Machine-learning estimates for possibly hypothetical materials (not simulated directly):

We ran ML-DFT (r2SCAN) on MnBi2Pd9 (P4/mmm, #123) and found that its Im ε_inter at ħω = 0.75 eV is 49.8. We ran ML-DFT (r2SCAN) on Ag6Cu2Al (C2/m) and found that its Im ε_inter at ħω = 0.75 eV is 45.2. We ran ML-DFT (r2SCAN) on Sc4Au3SrS12 (P-6, #174) and found that its Im ε_inter at ħω = 0.75 eV is 3.14. When Pd7Ir6GaMg2Sr4 (P-4m2, #115) is calculated with ML-DFT (r2SCAN), the Im ε_inter at ħω = 0.75 eV is 44.5. When Sm3Ni3AsP2 (P-6m2) is calculated with ML-DFT (r2SCAN), the Im ε_inter at ħω = 0.75 eV is 20.6. When RhMn5Ti12Sc5Mg (Immm, #71) is calculated with ML-DFT (r2SCAN), the Im ε_inter at ħω = 0.75 eV is 42.8. We ran ML-DFT (r2SCAN) on PdCoMo (P-62m, #189) and found that its Im ε_inter at ħω = 0.75 eV is 67. When Sn8In8MgCa8Sr7 (F-43m, #216) is calculated with ML-DFT (r2SCAN), the Im ε_inter at ħω = 0.75 eV is 28.7.